1. Ca9In3Si4Te8 [P-62m]: ML-r²SCAN+rVV10 lowest plasmon energy 11.8 eV
2. AlMoCr2 [P4/mmm]: ML-DFT (r2SCAN) lowest plasmon energy 19.4 eV
3. copper indium silicide Cu5InSi2 [Pbam]: ML-DFT (r2SCAN) lowest plasmon energy 16.1 eV
4. Sc4VGaCu9Pd8 [R-3m]: ML-DFT (r2SCAN) lowest plasmon energy 10.5 eV
5. nickel chromium silicide NiCrSi [Cm]: ML-DFT (r2SCAN) lowest plasmon energy 20.3 eV
6. Zr2MnC2 [C2/m]: ML-DFT (r2SCAN) lowest plasmon energy 18.3 eV
7. Ca4Ni3Bi18Pd3Rh [P-1]: ML-r²SCAN+rVV10 lowest plasmon energy 13.8 eV
8. platinum bismuth antimonide Pt2Bi3Sb [R-3]: ML-DFT (r2SCAN) lowest plasmon energy 15.3 eV